TiSi$_{2}$(111) (Fddd) on top of SrTiO$_{3}$(100) by ML-r²SCAN+rVV10 (remark: this method failed a lab check) -> ideal work of separation (W$_{sep}$) 1.2 J/m²